Rough figures, taken from calculations and perturbed at random

Compound  Space group  System  Method  Result
wurtzite BeO  P63mc  complex of one F atom in place of a host O atom and the O vacancy at nearest-neighbour separation  approximate HSE06  transition level below conduction band (+1/0) 2.58 eV
InGaZnO4  P2/m  F_O-Sn_Ga pair, an ordered alloy  approximate HSE06  energy of the +2/0 transition below the conduction band bottom 0.07 eV